Output of a DFT surrogate for possibly hypothetical materials (not first-principles results):

Hf3In3As3Ir6Se5 (space group P-3m1) by ML-r2SCAN+rVV10 (remark: without LO-TO splitting) => maximum zone-center phonon frequency (no LO-TO splitting) 282 cm^-1
CoCu3 (space group Pm-3m), Cu migration by the vacancy mechanism, path: the easiest by ML-r2SCAN on a learned potential's paths => migration barrier 0.78 eV